A fitted model's guesses for real and hypothetical materials (not calculations):

We ran ML-r2SCAN+U on Mg2Mn7Te4WO21 (Ima2) and found that its Debye sound velocity vD is 3.07 km/s.

When DyPt4P2 (P42/mnm) is calculated with ML-r²SCAN, the Debye sound velocity vD is 2.00 km/s.